# Approximate values from a learned model for possibly hypothetical materials (not calculations)

According to ML-r2SCAN+rVV10, neutral V_Ge in Zr₄GeTe₅ (R3̄m) (Ge-rich conditions) has a formation enthalpy of 2.78 eV.
At the ML-r2SCAN meta-GGA level, neutral V_Ti in CaTi (Cmcm) (Ti-rich conditions) shows a formation enthalpy of 1.35 eV.
At the ML-r2SCAN meta-GGA level, neutral V_Sb in Ca₂SbGe₄Si₃ (P4̄m2) (Sb-rich conditions) shows a formation enthalpy of 0.02 eV.
At the ML-r2SCAN meta-GGA level, neutral V_Sr in strontium titanium trioxide (SrTiO₃) (P4mm) (Sr-rich conditions) shows a formation enthalpy of 9.36 eV.
According to ML-r2SCAN meta-GGA, neutral V_Ag in CaAg₃Au (I4mm) (Ag-rich conditions) has a formation enthalpy of 0.49 eV.
At the ML-r2SCAN meta-GGA level, a neutral O vacancy in Mg3MnRu2O8 (I4mm) (O-rich) shows a formation enthalpy of 3.93 eV.
According to ML-r2SCAN meta-GGA, neutral V_O in NaIn₂RuO₆ (P2₁/c) (O-rich conditions) has a formation enthalpy of 3.28 eV.
At the ML-r2SCAN+rVV10 level, neutral V_La in LaSbS (Pnma) (La-rich conditions) shows a formation enthalpy of 6.58 eV.
At the ML-r2SCAN+U level, neutral V_Sc in Sc₂YMoO₆ (P1̄) (Sc-rich conditions) shows a formation enthalpy of 7.16 eV.
At the ML-r2SCAN meta-GGA level, neutral V_Ti in Ti₈NiRh₃ (P4/mmm) (Ti-rich conditions) shows a formation enthalpy of 2.49 eV.
At the ML-r2SCAN meta-GGA level, neutral V_Ce in cubic Laves phase CeNi₂ (Ce-rich conditions) shows a formation enthalpy of 1.26 eV.
According to ML-r2SCAN meta-GGA, a neutral Ca vacancy in ZnCa2 (Cmcm) (Ca-rich) has a formation enthalpy of 1.22 eV.
According to ML-r2SCANh, a neutral O vacancy in LiBaLaWO6 (R3) (O-rich) has a formation enthalpy of 5.91 eV.
According to ML-r2SCAN meta-GGA, neutral V_O in BaAl₂TiO₆ (C2/c) (O-rich conditions) has a formation enthalpy of 6.12 eV.
At the ML-r2SCAN+rVV10 level, neutral V_Ni in Ag₂Ni₃ (R3̄m) (Ni-rich conditions) shows a formation enthalpy of 0.98 eV.
According to ML-r2SCAN meta-GGA, neutral V_Zr in ZrTi₃Ga₂N₂ (P3m1) (Zr-rich conditions) has a formation enthalpy of 3.20 eV.
According to ML-r2SCAN meta-GGA, neutral V_Co in NaSc₆Co₄Pd (P4/mmm) (Co-rich conditions) has a formation enthalpy of 0.90 eV.
According to ML-r2SCAN meta-GGA, neutral V_O in Li₆Cu₈MgMo₁₂O₄₈ (P1) (O-rich conditions) has a formation enthalpy of 1.58 eV.
According to ML-r2SCAN meta-GGA, neutral V_Au in Li₂AuLa (F4̄3m) (Au-rich conditions) has a formation enthalpy of 2.27 eV.
According to ML-r2SCAN meta-GGA, a neutral Al vacancy in LiMgAl (Fddd) (Al-rich) has a formation enthalpy of 1.07 eV.
According to ML-r2SCAN meta-GGA, neutral V_O in calcium titanium trioxide (CaTiO₃) (P4mm) (O-rich conditions) has a formation enthalpy of 5.11 eV.
According to ML-r2SCAN meta-GGA, neutral V_O in orthorhombic lutetium orthoaluminate (O-rich conditions) has a formation enthalpy of 7.24 eV.
At the ML-r2SCAN meta-GGA level, neutral V_N in Li₂N₂Sb (C2/c) (N-rich conditions) shows a formation enthalpy of 0.80 eV.
According to ML-r2SCAN meta-GGA, neutral V_N in Ti₆CN₂ (P4₂/mnm) (N-rich conditions) has a formation enthalpy of 4.87 eV.